Surrogate-model predictions for real and hypothetical materials (not simulated directly).

Q: What does ML-HSE06 with spin–orbit coupling give for the MgZnO (18.75% Mg)/AlGaN (68.75% Al) heterojunction, (10−10) orientation, at the in-plane lattice constant of Cd₀.₁₈₇₅Zn₀.₈₁₂₅O (remark: this method failed a lab check)?
A: The CBO (Al₀.₆₈₇₅Ga₀.₃₁₂₅N − Mg₀.₁₈₇₅Zn₀.₈₁₂₅O) is 0.72 eV.

Q: What does ML-HSE06 with spin–orbit coupling give for the AlAsSb (43.75% Sb)/InAlP (68.75% In) heterojunction, (001) orientation, at the in-plane lattice constant of InP (remark: this method failed a lab check)?
A: The CBO (In₀.₆₈₇₅Al₀.₃₁₂₅P − AlAs₀.₅₆₂₅Sb₀.₄₃₇₅) is -0.15 eV.